# Estimates from a network trained on simulations for real and hypothetical materials

Within ML-r²SCAN+rVV10 with HSE06 band edges, Pnma BaI2(100) on Pnma GeS(100) is found to have a conduction-band offset (film minus the substrate) of 0.49 eV.

Ca4MnO6 (R-3c) was studied in ML-r²SCAN shifted to the HSE06 gap, where its V-number equals 21.7.